# Estimates from a network trained on simulations for possibly hypothetical materials (not calculations)

We ran ML-r2SCAN shifted to the HSE06 gap on GaAl2As3 [Cc, #9] and found that its direct absorption edge (α = 10 μm⁻¹) is 3.16 eV. When Ca4FeGeCl2O4 [Cm, #8] is calculated with ML-r2SCAN shifted to the HSE06 gap, the direct absorption edge (α = 10 μm⁻¹) is 3.06 eV. We ran ML-r2SCAN shifted to the HSE06 gap on LiNaIn2Se4 [Cc, #9] and found that its direct absorption edge (α = 10 μm⁻¹) is 3.27 eV. We ran ML-r2SCAN shifted to the HSE06 gap on Sr2YNpO6 [C2/m, #12] and found that its direct absorption edge (α = 10 μm⁻¹) is 5.39 eV. We ran ML-r2SCAN+rVV10 shifted to the HSE06 gap on Al2OSe2 [P4/nmm, #129] and found that its direct absorption edge (α = 10 μm⁻¹) is 3.94 eV. We ran ML-r2SCAN+U shifted to the HSE06 gap on Ti3Fe2Co3F24 [Cm, #8] and found that its direct absorption edge (α = 10 μm⁻¹) is 4.32 eV. When C20H18OSe [P21] is calculated with ML-r2SCAN+rVV10 shifted to the HSE06 gap, the direct absorption edge (α = 10 μm⁻¹) is 3.73 eV. When TiMnP2O7 [P1, #1] is calculated with ML-r2SCAN+U shifted to the HSE06 gap, the direct absorption edge (α = 10 μm⁻¹) is 4.28 eV.